Output of a DFT surrogate for possibly hypothetical materials (not simulated directly):

ML-HSE06 predicts that tin-site antimony (Sb_Sn) in kesterite SnZnAg₂Te₄ (remark: further charges may be stable) has an E(0/+1) - E_VBM of 0.47 eV.
ML-r²SCAN predicts that V₂S₂O₉ (No. 9) (remark: without LO-TO splitting) has an ω_max(Γ) of 1203 cm⁻¹.